ML estimates for possibly hypothetical materials

Task: estimate the ML-r²SCAN result for a (10-11) slab of CdAl (space group No. 194).
Answer: surface formation energy 0.61 J/m^2